* Rh2S6SnTl2 (P63mc): ML-r2SCAN+rVV10 (remark: without LO-TO splitting) maximum zone-center phonon frequency (no LO-TO splitting) 349 cm-1